Estimated by a model fitted to DFT

Cmcm HfSi2(001) on P63/mmc Ti3Al(10-10) was studied in estimated r²SCAN+rVV10, where its work of separation per unit area equals 3.99 J m-2.